These calculated values have been blurred a little, so none is exact.

The approximate DFT-r2SCAN number for the migration barrier along [0 0 1] of diffusion of interstitial In in zirconium silicate (ZrSiO4) (I41/amd, zircon-type, triply positive) is about 0.30 eV.
Approximate DFT-HSE06 energy barrier for migration within the (0 0 1) plane for diffusion of interstitial B in yttrium oxyfluoride (YOF) (R-3m, rhombohedral, triply positive) (remark: In r2SCAN a form with the displaced host atom further from the guest, or the host further rearranged, lies up to 0.2 eV below the lowest compact form; In r2SCAN the search met a form with two or more host atoms on other elements' sites, 1.2 eV under the path's top): about 1.02 eV.
The approximate DFT-HSE06 number for the migration barrier along [0 0 1] of migration of the P_N–V_N pair in silicon nitride (Si3N4) (P63/m, β-phase, singly positive) (remark: At the highest saddle the closed shell isn't the lowest electronic state) is 4.96 eV.
At the approximate DFT-r2SCAN level, the 3D migration barrier for diffusion of interstitial As in lanthanum aluminate (LaAlO3) (R-3c, rhombohedral, singly negative) (remark: r2SCAN's barrier changed by -0.35 eV from the smaller supercell to the larger, so it may not be converged in the cell's size) is about 1.42 eV.
Entry for diffusion of interstitial Pt in zinc telluride (ZnTe) (F-43m, zinc-blende, net charge 0): approximate DFT-r2SCAN 3D migration barrier = 0.51 eV.
Approximate DFT-r2SCAN migration barrier along [0 0 1] for Mg migration by the interstitial mechanism in Si3N4 (P63/m, β-phase, charge +2): about 0.1 eV.
For diffusion of interstitial N in lanthanum oxide (La2O3) (P-3m1, hexagonal, triply negative), we find the approximate DFT-HSE06 energy barrier for migration within the (0 0 1) plane to be 0.56 eV.
Modelling diffusion of interstitial Pd in boron nitride (BN) (F-43m, zinc-blende, net charge 0) with approximate DFT-r2SCAN, one finds that the 3D migration barrier is 2.5 eV.
Based on approximate DFT-HSE06, the 3D migration barrier for diffusion of interstitial Si in germanium dioxide (GeO2) (P3121, α-quartz, net charge 0) (remark: r2SCAN's barrier changed by +0.45 eV from the smaller supercell to the larger, so it may not be converged in the cell's size; In r2SCAN a form with the displaced host atom further from the guest, or the host further rearranged, lies up to 0.1 eV below the lowest compact form; At the highest saddle the closed shell isn't the lowest electronic state) is estimated at about 3.2 eV.
Within the approximate DFT-HSE06 approximation, the 3D migration barrier for O migration by the vacancy mechanism in SiC (F-43m, 3C, on C's site, paired with a vacancy of C, charge +2) takes the value about 4.90 eV.
The approximate DFT-r2SCAN energy barrier for migration within the (0 0 1) plane for diffusion of interstitial Na in lanthanum oxide (La2O3) (P-3m1, hexagonal, singly positive) is 1.1 eV.
Evaluating the 3D migration barrier for migration of the Cl_S–V_S pair in zinc sulfide (ZnS) (F-43m, zinc-blende, singly positive) with approximate DFT-HSE06 gives 2.89 eV.
Based on approximate DFT-r2SCAN, the 3D migration barrier for Cr migration by the vacancy mechanism in TaC (Fm-3m, rock-salt, on Ta's site, paired with a vacancy of Ta) (remark: The lowest form has the vacancy as far from the guest as the definition allows, so they may repel, and be kept together only by the definition) is estimated at 5.55 eV.
If you need the migration barrier along [0 0 1] for diffusion of interstitial Zr in germanium dioxide (GeO2) (P3121, α-quartz, net charge +4), approximate DFT-r2SCAN gives about 0.95 eV.
If you need the energy barrier for migration within the (0 0 1) plane for diffusion of interstitial Ti in aluminum nitride (AlN) (P63mc, wurtzite, doubly positive, unpaired electrons: 2) (remark: r2SCAN's barrier changed by +0.32 eV from the smaller supercell to the larger, so it may not be converged in the cell's size; The lowest form's or the saddle's largest moves, in the smaller cell and then in HSE06, add up to over 0.8 Å, so HSE06's value is less sure), approximate DFT-r2SCAN gives about 2.06 eV.
Based on approximate DFT-HSE06, the energy barrier for migration within the (0 0 1) plane for migration of the Sn_Zn–V_Zn pair in zinc oxide (ZnO) (P63mc, wurtzite, net charge 0) is estimated at 1.5 eV.
Checked the approximate DFT-HSE06 migration barrier along [0 0 1] for diffusion of interstitial C in hafnium silicate (HfSiO4) (I41/amd, zircon-type, net charge +4) and got about 2.43 eV.
For S migration by the interstitial mechanism in Cu2O (Pn-3m, cuprite, charge 0, unpaired electrons: 2), approximate DFT-r2SCAN gives the 3D migration barrier as about 0.99 eV.
